Properties predicted by machine learning for materials that may not exist (not calculations):

When the (20-21) surface of MgZr3C2 (P63/mmc) is calculated with ML-r²SCAN, the vacuum work function is 3.4 eV.
When the Ag(001)/TeO$_2$(101) (paratellurite structure) interface is calculated with ML-r2SCAN+rVV10 with HSE06 band edges, the n-SBH is 1.3 eV.
When a (20$\bar{1}$)-oriented RuWO$_4$ surface (No. 12) (from the bulk band edges) is calculated with ML-HSE06, the IP is 6.2 eV.
We ran ML-r²SCAN on a (010)-oriented Co$_2$VSb surface (No. 44) and found that its surface energy γ is 1.4 J/m2.
We ran ML-r²SCAN on RhZn2Al6 (P-62m) and found that its formation energy from the elements is -0.2 eV atom⁻¹.
We ran ML-r2SCAN+rVV10 with HSE06 band edges on P on Cr's site in CrO3 (P21/m) (remark: further charges may be stable) and found that its transition level ε(0/+) measured from the VBM is 1.3 eV.
When Dy$_4$As$_3$PS$_3$O$_9$ (No. 194) is calculated with ML-r²SCAN, the electronic contribution to the dielectric constant is 4.7.
When SnGeSe$_4$ (No. 82) (at T = 300 K) is calculated with ML-r2SCAN+rVV10, the phonon thermal conductivity of the isotopically pure crystal is 2.5 W m-1 K-1.
When a (113)-oriented Pd$_5$Ag$_3$Au$_4$ surface (No. 115) is calculated with ML-RPBE, the DFT (RPBE) adsorption energy for H* is -0.3 eV.
When a (01$\bar{1}$2)-oriented GaAsO$_4$ surface (No. 152) is calculated with ML-r2SCAN+rVV10, the IP is 8.5 eV.
When aluminum dissolved at low concentration in Nb is calculated with ML-r²SCAN, the solution energy relative to the elemental solute is -0.7 eV.
We ran ML-r²SCAN on LiAgBeAl$_2$S$_5$ (No. 4) and found that its static dielectric constant ε$_0$ is 8.